Properties predicted by machine learning for materials that may not exist (not simulated directly):

## Hf2ZrSc in No. 9
ML-r2SCAN results
room-temperature resistivity: 63 μΩ-cm

## Ti3Mo3Ge2Sb in No. 189
ML-r2SCAN results
room-temperature resistivity: 148 μΩ-cm

## Rb3Sr7 in Cmmm
ML-PBEsol results
room-temperature resistivity: 28.3 μΩ-cm

## Na2NiIn3 in No. 8
ML-PBEsol results
room-temperature resistivity: 24.8 μΩ-cm

## Co3RuN4 in P-43m
ML-r2SCAN results
room-temperature resistivity: 36.1 μΩ-cm

## Sr2FeHfO6 in No. 123
ML-PBEsol results
room-temperature resistivity: 43.3 μΩ-cm

## Ca2Nb2SiNi14Ge7 in No. 194
ML-r2SCAN results
room-temperature resistivity: 60 μΩ-cm

## Zr8NbV3B24 in No. 46
ML-PBEsol results
room-temperature resistivity: 10.5 μΩ-cm